ML estimates for real and hypothetical materials (not first-principles results):

ScBiO₂S (space group P3m1); ML-DFT-r2SCAN; bulk modulus 118 GPa
C₄H₁₀CuN₂O₄ (space group C2/m); ML-r2SCAN+rVV10; bulk modulus 22.2 GPa
Zr₈AgAl₂Bi₄N₄ (space group P4/mmm); ML-DFT-r2SCAN; bulk modulus 73 GPa
SmInCu₂Sn₂ (space group C2/m); ML-DFT-r2SCAN; bulk modulus 78 GPa
K₆Li₂MgW₆O₂₄·12H₂O (space group R3̄m); ML-r2SCAN+U+rVV10; bulk modulus 30.7 GPa
Au3AsTe4 (space group Pmn21); ML-r2SCAN+rVV10; bulk modulus 45.5 GPa
NdThRh₁₄ (space group Fm3̄m); ML-DFT-r2SCAN; bulk modulus 215 GPa
NiAg₄Sn₅ (space group P4/mmm); ML-DFT-r2SCAN; bulk modulus 78 GPa